Calculated results with some random noise added

zinc-blende GaSb (space group F-43m), interstitial H atom with the Te_Sb substitutional defect as its nearest neighbour by approximate HSE06 (remark: the host may rearrange around Te_Sb–H_i(0)) → binding energy at E_F = mid-gap 0.62 eV